| Compound | Space group | Case | Method | Remark | Result |
|---|---|---|---|---|---|
| Hf2Mg2Sc10B6Ru | #121 | Ru–Sc antisite pair, charge: 0 | ML-DFT-r2SCAN | - | energy to exchange two nearby atoms 2.5 eV |
| sodium scandium zirconium oxide NaScZr2O6 | #26 | - | ML-PBE0 | without LO-TO splitting | highest zone-center phonon 782 cm-1 |
| junction between GaAsSb (68.75% Sb) and HgZnTe (25% Hg) (substrate: GaAs(001)) | - | - | ML-HSE06+SOC | this method failed a lab check | electron barrier from the first layer into the second 0.1 eV |
| amorphous (Ta2O5)0.351(SiO2)0.365(ZrO2)0.23(TiO2)0.054 | - | - | ML-r2SCAN+rVV10 | a learned potential made the glass | formation energy -3.1 eV/atom |
| calcium zinc titanium oxide CaZnTi2O6 | #225 | - | ML-DFT-HSE06 | - | electronic permittivity 5.1 |
| CuF(OH) homobilayer | - | - | ML-r2SCAN+rVV10 | this method failed a lab check | work of separation 0.86 J/m² |
| Ta2Se3(10-1) covered by Zr3O(10-11) | - | - | ML-r2SCAN+rVV10 | this method failed a lab check | work of separation 2.0 J/m² |
| ZnB9P | #166 | - | ML-DFT-r2SCAN | - | hole mass 0.6 m_e |
| BaIr on amorphous ZrO2 | - | - | ML-DFT-r2SCAN | a learned potential made the glass; this method failed a lab check | effective work function 3.6 eV |
| junction between Mg0.125Cd0.1875Zn0.6875O and MgZnO (37.5% Mg) (substrate: Mg0.125Zn0.875O(0001)) | - | - | ML-HSE06+SOC | this method failed a lab check | electron barrier from the first layer into the second 0.8 eV |
| cobalt tungsten nitride Co3WN4 | #31 | (102) face, from the bulk band edges | ML-DFT-r2SCAN | - | ionization potential 4.9 eV |
| V2SnAs | P-6m2 | - | ML-DFT-PBEsol | - | formation energy -0.2 eV/atom |
| ReMo5Bi6Sb6 | P-3 | (10-11) surface | ML-RPBE | - | adsorption energy of HCOO by RPBE -1.1 eV |
| P-3m1 NiTe2(0001) on Pm-3m ThTe(110) | - | - | ML-r2SCAN+rVV10 | this method failed a lab check | work of separation 1.5 J/m² |
| Rb2GeCl5F | #107 | - | ML-r2SCAN+rVV10 | - | formation energy -1.9 eV/atom |
| cubic CdS(110)/K2O(110) stack, coincidence cell 3 | - | - | ML-r2SCAN+rVV10 with HSE06 band edges | - | valence offset (film less substrate) -0.7 eV |